Calculated results with some random noise added

{"compound": "HfZrO4", "space_group": "Pc", "system": "N occupying one O site immediately neighbouring N substituting for O, an ordered alloy", "method": "approximate HSE06", "location of ε(+1/-2) above the valence band edge [eV]": 3}
{"compound": "monoclinic HfO2", "system": "nearest-neighbor pair of a zirconium atom occupying a hafnium site and silicon on the hafnium site", "method": "approximate HSE06", "position of the +1/0 level above the VBM [eV]": 0.57}
{"compound": "InGaZnO4", "space_group": "P2/m", "system": "F on the O site next to substitutional W on the In sublattice, an ordered alloy", "method": "approximate HSE06", "remark": "F_O–W_In(+4) may not be converged", "+4/+3 level relative to the VBM [eV]": 1.33}
{"compound": "wurtzite GaN", "system": "nearest-neighbor pair of Sc replacing a Ga atom and As substituting for N", "method": "approximate HSE06", "(+1/0) level measured from the valence band maximum [eV]": 0.55}
{"compound": "β-Si3N4", "system": "Ti on Si's site next to a vacancy of N", "method": "approximate HSE06", "(+3/+1) level measured from the valence band maximum [eV]": -0.09}
{"compound": "zinc-blende GaP", "space_group": "F-43m", "system": "S on P's site next to a vacancy of P", "method": "approximate HSE06", "remark": "S_P–v_P(-1) can rearrange into a lower defect; the host may rearrange around S_P–v_P(-1); S_P–v_P(-2) can rearrange into a lower defect; S_P–v_P can rearrange into a lower defect", "transition level above valence band (-1/-2) [eV]": 2.08}
{"compound": "diamond cubic Si", "space_group": "Fd-3m", "system": "P on Si's site next to interstitial C", "method": "approximate HSE06", "0/-1 level, VBM-referenced [eV]": 0.53}
{"compound": "monoclinic ZrO2", "space_group": "P21/c", "system": "fluorine atom at an interstitial site beside substitutional carbon on the oxygen sublattice", "method": "approximate HSE06", "remark": "C_O–F_i(0) can rearrange into a lower defect; the host may rearrange around C_O–F_i(0); C_O–F_i(-1) can rearrange into a lower defect; the host may rearrange around C_O–F_i(-1); C_O–F_i can rearrange into a lower defect", "0/-1 level relative to the VBM [eV]": 3.35}
{"compound": "θ-Al2O3", "space_group": "C2/m", "system": "complex of the O vacancy and a vacant O site", "method": "approximate HSE06", "transition level above valence band (0/-1) [eV]": 6.23}
{"compound": "zinc-blende ZnS", "space_group": "F-43m", "system": "chlorine replacing a sulfur atom beside substitutional silver on the zinc sublattice", "method": "approximate HSE06", "transition level above valence band (+1/0) [eV]": -0.05}
{"compound": "3C-SiC", "space_group": "F-43m", "system": "C at a Si site paired with C on the Si site", "method": "approximate HSE06", "transition level above valence band (+1/0) [eV]": 0.16}
{"compound": "anatase TiO2", "system": "Mg substituting for Ti immediately neighbouring substitutional Mg on the Ti site", "method": "approximate HSE06", "remark": "the host may rearrange around Mg_Ti–Mg_Ti(-1)", "location of ε(-1/-4) above the valence band edge [eV]": 1.64}
{"compound": "CaF2", "space_group": "Fm-3m", "system": "O_F substitution", "method": "approximate HSE06", "remark": "the host may rearrange around O_F(+2); the host may rearrange around O_F(+1)", "+2/+1 ionization level above the VBM [eV]": 1.16}
{"compound": "zinc-blende InP", "system": "Se on P's site next to a vacancy of In", "method": "approximate HSE06", "remark": "Se_P–v_In can rearrange into a lower defect", "transition level for 0/-1 relative to the VBM [eV]": 0.58}
{"compound": "zinc-blende SiGe", "system": "nearest-neighbor pair of a vacancy on the Ge site and Sb substituting for Si, an ordered alloy", "method": "approximate HSE06", "remark": "Sb_Si–v_Ge(-1) can rearrange into a lower defect; Sb_Si–v_Ge(-2) can rearrange into a lower defect; Sb_Si–v_Ge can rearrange into a lower defect", "energy of the -1/-2 transition above the valence band top [eV]": 1.66}
{"compound": "germanium", "system": "single B atom replacing Ge and an empty Ge lattice site side by side", "method": "approximate HSE06", "transition level for 0/-1 relative to the VBM [eV]": 0.77}